formula, functional, remark, work of separation W_sep [J/m²]
AlAsO₄(011̄2) (P3₁21) covered by C(0001) (P6₃/mmc), ML-r2SCAN+rVV10, this method failed a lab check, 0.19
RbHoS₂(101̄4) (R3̄m) covered by AuZn(110) (Pm3̄m), ML-r2SCAN+rVV10, this method failed a lab check, 0.79
ZnTe(100) (F4̄3m) covered by Zr₃AlN(010) (Cmcm), ML-r2SCAN+rVV10, this method failed a lab check, 2.32
BaWO₄(001) (I4₁/a) covered by GeS₂(001) (P2₁/c), ML-r2SCAN+rVV10, this method failed a lab check, 0.26
Pd(111) (Fm3̄m) covered by Al(100) (Fm3̄m), ML-r2SCAN+rVV10, this method failed a lab check, 4.91
BaTiO₃(210) (P4mm) covered by BeO(101̄0) (P6₃mc), ML-r2SCAN+rVV10, this method failed a lab check, 1.37
Ca₂PI(0001) (R3̄m) covered by SrIn₂O₄(100) (Pnma), ML-r2SCAN+rVV10, this method failed a lab check, 0.55
CdS(0001)A (P6₃mc) covered by Cu₃VS₄(110) (P4̄3m), ML-r2SCAN+rVV10, this method failed a lab check, 0.89
TaSi₂(0001) (P6₄22) covered by FeRh(110) (Pm3̄m), ML-r2SCAN+rVV10, this method failed a lab check, 4.60
GeS(001) (Pnma) covered by Fe₂B(101) (I4/mcm), ML-r2SCAN+rVV10, this method failed a lab check, 1.74
Pm-3m HfIr3(111) on Fm-3m LiBr(100), ML-r2SCAN+rVV10, this method failed a lab check, 0.76
"Ge₂Sb₂Te₅(0001) (P3̄m1) covered by NdZn(100) (Pm3̄m), coincidence cell 2", ML-r2SCAN+rVV10, this method failed a lab check, 2.04
Hf₂S(0001) (P6₃/mmc) covered by Co₂AlSi₂(0001) (P3̄m1), ML-r2SCAN+rVV10, this method failed a lab check, 4.17
TiAl(001) (P4/mmm) covered by TiSb₂(112) (I4/mcm), ML-r2SCAN+rVV10, this method failed a lab check, 3.35
InSe(0001) (R3m) covered by MgAl₂C₂(0001) (P3̄m1), ML-r2SCAN+rVV10, this method failed a lab check, 0.37
P21/m Ta2Se3(10-1) on Pbcn W2C(101), ML-r2SCAN+rVV10, this method failed a lab check, 1.78
Si(111) (Fd3̄m) covered by Mg₂Sn(111) (Fm3̄m), ML-r2SCAN+rVV10, this method failed a lab check, 1.52
P213 CoSi(100) on I-4 Cu2ZnGeTe4(001), ML-r2SCAN+rVV10, this method failed a lab check, 1.64
Fm-3m CaF2(111) on Fm-3m CaSe(100), ML-r2SCAN+rVV10, this method failed a lab check, 0.52
MgO₂H₂(0001) (P3̄m1) covered by Zn₂V₂O₇(021) (C2/m), ML-r2SCAN+rVV10, this method failed a lab check, 0.38
Mg₃Sb₂(0001) (P3̄m1) covered by PdCoO₂(011̄2) (R3̄m), ML-r2SCAN+rVV10, this method failed a lab check, 1.52
KF(100) (Fm3̄m) covered by Lu₂Si₂O₇(010) (C2/m), ML-r2SCAN+rVV10, this method failed a lab check, 1.21
SrTiO₃(110) (Pm3̄m) covered by MgCl₂(0001) (P3̄m1), ML-r2SCAN+rVV10, this method failed a lab check, 0.23
"NaCl(110) (Fm3̄m) covered by Mg(0001) (P6₃/mmc), coincidence cell 3", ML-r2SCAN+rVV10, this method failed a lab check, 0.29